Properties predicted by machine learning for possibly hypothetical materials (not calculations).

We ran ML-r2SCAN meta-GGA on rhombohedral Mn9Nb2Y (space group #166) and found that its formation enthalpy is 0.03 eV/atom.
We ran ML-r²SCAN+rVV10 with HSE06 band edges on the Pa-3 ruthenium disulfide (100)/Cmc2_1 barium zinc fluoride (010) interface and found that its valence band offset Ev(film) − Ev(substrate) is 3.57 eV.
When KNa2SbS4 (space group P63) is calculated with ML-r²SCAN+rVV10, the electron effective mass m* is 0.86 m_e.
When orthorhombic ThNI (space group #59) (calculated at 300 K) is calculated with ML-r2SCAN meta-GGA, the isotopically pure lattice thermal conductivity is 5.7 W/(m·K).
When Fm-3m PbS(100) on P63/mmc Sc2O2S(0001) is calculated with ML-r²SCAN+rVV10 (remark: this method failed a lab check), the work of separation (WoS) is 0.45 J/m^2.
We ran ML-RPBE on a (100)-oriented cubic Ir3ZrB surface (space group #221) and found that its adsorption energy of atomic sulfur at the GGA-RPBE level is -2.33 eV.
When Ni0.65Fe0.11Co0.07P0.17 metallic glass is calculated with ML-r2SCAN meta-GGA (remark: a learned potential made the glass; the modulus is about 15% above a fully relaxed glass's), the E-modulus is 124 GPa.
We ran ML-DFT (PBEsol) on rhombohedral Tm3O4Cl (space group #166) and found that its K0 is 86 GPa.